# A fitted model's guesses for possibly hypothetical materials (not simulated directly)

compound; method; remark; Vt shift [V]
amorphous SiO₂/HfO₂ with a mixed-oxide dipole layer (50% Eu, 50% Mg); ML-DFT-r2SCAN; "a learned potential made the glass; this method failed a lab check; the HfO2 is largely crystalline"; -0.396
amorphous SiO₂/HfO₂ with a mixed-oxide dipole layer (50% Ce, 50% Ga); ML-DFT-r2SCAN; "a learned potential made the glass; this method failed a lab check; the HfO2 is largely crystalline"; -0.279
amorphous SiO₂/HfO₂ with a mixed-oxide dipole layer (50% Ho, 50% Ti); ML-DFT-r2SCAN; "a learned potential made the glass; this method failed a lab check; the HfO2 is largely crystalline"; -0.169
amorphous SiO₂/HfO₂ with a mixed-oxide dipole layer (75% Na, 25% Ba); ML-DFT-r2SCAN; "a learned potential made the glass; this method failed a lab check; the HfO2 is largely crystalline"; -1.575
amorphous SiO₂/HfO₂ with a mixed-oxide dipole layer (75% Dy, 25% W); ML-DFT-r2SCAN; "a learned potential made the glass; this method failed a lab check; the HfO2 is largely crystalline"; -0.265
amorphous SiO₂/HfO₂ with a mixed-oxide dipole layer (75% Li, 25% Te); ML-DFT-r2SCAN; "a learned potential made the glass; this method failed a lab check; the HfO2 is largely crystalline"; -0.940
amorphous SiO₂/HfO₂ with a mixed-oxide dipole layer (75% Li, 25% Nb); ML-DFT-r2SCAN; "a learned potential made the glass; this method failed a lab check; the HfO2 is largely crystalline"; -0.805
amorphous SiO₂/HfO₂ with a mixed-oxide dipole layer (75% Nb, 25% Gd); ML-DFT-r2SCAN; "a learned potential made the glass; this method failed a lab check; the HfO2 is largely crystalline"; -0.186
amorphous SiO₂/HfO₂ with a mixed-oxide dipole layer (75% Mg, 25% Hg); ML-DFT-r2SCAN; "a learned potential made the glass; this method failed a lab check; the HfO2 is largely crystalline"; -0.622
amorphous SiO₂/HfO₂ with a mixed-oxide dipole layer (75% Ta, 25% Dy); ML-DFT-r2SCAN; "a learned potential made the glass; this method failed a lab check; the HfO2 is largely crystalline"; -0.148
amorphous SiO₂/HfO₂ with a mixed-oxide dipole layer (50% Bi, 50% Yb, 3.6×10¹⁴ cations/cm²); ML-DFT-r2SCAN; "a learned potential made the glass; this method failed a lab check; the HfO2 is largely crystalline"; -0.540
amorphous SiO₂/HfO₂ with a mixed-oxide dipole layer (50% Tm, 50% Y); ML-DFT-r2SCAN; "a learned potential made the glass; this method failed a lab check; the HfO2 is largely crystalline"; -0.318
amorphous SiO2/HfO2 with an oxide layer of 50% Nd and 50% B; ML-DFT-r2SCAN; "a learned potential made the glass; this method failed a lab check; the HfO2 is largely crystalline"; -0.399
amorphous SiO₂/HfO₂ with a mixed-oxide dipole layer (50% Cs, 50% Tc); ML-DFT-r2SCAN; "a learned potential made the glass; this method failed a lab check; the HfO2 is largely crystalline"; -1.220
amorphous SiO₂/HfO₂ with a mixed-oxide dipole layer (50% C, 50% La, 10.9×10¹⁴ cations/cm²); ML-DFT-r2SCAN; "a learned potential made the glass; this method failed a lab check; the HfO2 is largely crystalline"; -0.609
amorphous SiO₂/HfO₂ with a mixed-oxide dipole layer (75% Yb, 25% Ga); ML-DFT-r2SCAN; "a learned potential made the glass; this method failed a lab check; the HfO2 is largely crystalline"; -0.182
amorphous SiO₂/HfO₂ with a mixed-oxide dipole layer (75% Tb, 25% W); ML-DFT-r2SCAN; "a learned potential made the glass; this method failed a lab check; the HfO2 is largely crystalline"; -0.287
amorphous SiO2/HfO2 with an oxide layer of 50% Sc and 50% Sm; ML-DFT-r2SCAN; "a learned potential made the glass; this method failed a lab check; the HfO2 is largely crystalline"; -0.325
amorphous SiO₂/HfO₂ with a mixed-oxide dipole layer (75% Ho, 25% Eu); ML-DFT-r2SCAN; "a learned potential made the glass; this method failed a lab check; the HfO2 is largely crystalline"; -0.374
amorphous SiO₂/HfO₂ with a mixed-oxide dipole layer (75% V, 25% Dy); ML-DFT-r2SCAN; "a learned potential made the glass; this method failed a lab check; the HfO2 is largely crystalline"; -0.215
amorphous SiO₂/HfO₂ with a mixed-oxide dipole layer (50% Ce, 50% Tm); ML-DFT-r2SCAN; "a learned potential made the glass; this method failed a lab check; the HfO2 is largely crystalline"; -0.381
amorphous SiO2/HfO2 with an oxide layer of 50% In and 50% Tl; ML-DFT-r2SCAN; "a learned potential made the glass; this method failed a lab check; the HfO2 is largely crystalline"; -0.779
amorphous SiO2/HfO2 with an oxide layer of Sm; ML-DFT-r2SCAN; "a learned potential made the glass; this method failed a lab check; the HfO2 is largely crystalline"; -0.492
amorphous SiO₂/HfO₂ with a mixed-oxide dipole layer (50% Ta, 50% W, 10.9×10¹⁴ cations/cm²); ML-DFT-r2SCAN; "a learned potential made the glass; this method failed a lab check; the HfO2 is largely crystalline"; -0.231